WMoO6 [R3m] was studied in ML-r2SCAN meta-GGA, where its bulk modulus equals 58 GPa.
Within ML-r2SCAN meta-GGA, neutral V_{Ir} in hexagonal Bi2IrTi6 [No. 189] (μ_Ir at the Ir-rich limit) is found to have a formation energy of 3.50 eV.
Within ML-r2SCAN meta-GGA, monoclinic Gd$_{4}$PdPtS$_{10}$ [P2$_{1}$/c] is found to have a formation energy of -1.58 eV/atom.
Within ML-r2SCAN with HSE06 band edges, Fe on a SiGe(110) substrate (remark: this method failed a lab check) is found to have an electron barrier of 0.64 eV.
A (010)-oriented surface of orthorhombic Ba$_{3}$GaN$_{3}$ [Pnma] was studied in ML-r2SCAN meta-GGA, where its ionization energy equals 2.04 eV.
Within ML-HSE06+SOC, In0.125Ga0.875As0.1875Sb0.8125/In0.875Al0.125As on In0.875Al0.125As(110) (remark: this method failed a lab check) is found to have an electron barrier from the first layer into the second of -0.55 eV.
Within ML-r2SCAN+rVV10, bilayer TiO2 (remark: this method failed a lab check) is found to have a work of separation of 0.380 J/m².
Within ML-r2SCAN meta-GGA, monoclinic KNa$_{2}$Yb$_{2}$InBr$_{5}$F$_{7}$ [C2] is found to have a formation energy of -2.76 eV/atom.
Within ML-r2SCAN+rVV10, tetragonal CaYSbTe [P4/mmm] is found to have a shear modulus of 34.9 GPa.
Within ML-r2SCAN meta-GGA, rhombohedral C2S (Ca$_{2}$SiO$_{4}$) [R3] is found to have a mean electron effective mass of 0.53 m_e.
Within ML-r2SCAN+rVV10 with HSE06 band edges, cubic Si(111) covered by orthorhombic PdS$_{2}$(001) is found to have a valence offset (film less substrate) of 0.30 eV.
Within ML-r2SCAN+rVV10, UBr2Cl2 [C2/m, monoclinic] is found to have a hole mass of 15.6 m_e.
orthorhombic NaV$_{3}$O$_{7}$ [Pmmn] was studied in ML-HSE06 hybrid DFT, where its formation energy equals -2.47 eV/atom.
Within ML-r2SCAN meta-GGA, amorphous Ni90Mg7P3 oxide (remark: a learned potential made the glass) is found to have a static dielectric constant of 11.8.
Within ML-r2SCAN meta-GGA, Rh$_{3}$Se$_{8}$ on a Si(111) substrate is found to have an interface energy of 0.22 J/m².
rhombohedral Sr$_{6}$ScCr(BO$_{3}$)$_{6}$ [R$\bar{3}$] was studied in ML-HSE06 hybrid DFT, where its estimated band gap equals 5.43 eV.